Learned estimates of DFT results for real and hypothetical materials:

According to ML-r2SCAN+rVV10, the (10-10) surface of Sc3GaN2 [P63/mmc] has a workfunction of 3.05 eV.